Surrogate-model predictions

formula & method & remark & result \\
\hline
R-3m Y2C(0001) on Pmn21 Cu2ZnSiS4(010) & surrogate r2SCAN+rVV10 & this method failed a lab check: work of separation & ideal work of separation (W$_{sep}$) 1.57 J/m2 \\
molybdenum monocarbide (10$\bar{1}$0)/arsenic trisulfide (010) & surrogate r2SCAN+rVV10 & this method failed a lab check: work of separation & ideal work of separation (W$_{sep}$) 1.08 J/m2 \\
CoAl(110) on TiO2(100) (rutile structure) & surrogate r2SCAN+rVV10 & this method failed a lab check: a work of adhesion's change between two substrates & separation work 1.25 J/m2 \\
Sc$_{3}$InN(110)/LaRh$_{2}$(110) & surrogate r2SCAN+rVV10 & - & ideal work of separation (W$_{sep}$) 3.06 J/m2 \\
Pnma TiSi(001) on Pmn21 Cu2MgSiS4(010) & surrogate r2SCAN+rVV10 & this method failed a lab check: work of separation & ideal work of separation (W$_{sep}$) 1.05 J/m2 \\
I-42d CdGeAs2(100) on P42/mnm GeO2(110) & surrogate r2SCAN+rVV10 & - & ideal work of separation (W$_{sep}$) 0.75 J/m2 \\
bismuth ruthenate (100)/cubic zinc sulfide (110) & surrogate r2SCAN+rVV10 & this method failed a lab check: work of separation & ideal work of separation (W$_{sep}$) 0.85 J/m2 \\
La$_{2}$BiO$_{2}$(101)/boron carbide (010) & surrogate r2SCAN+rVV10 & this method failed a lab check: work of separation & ideal work of separation (W$_{sep}$) 2 J/m2 \\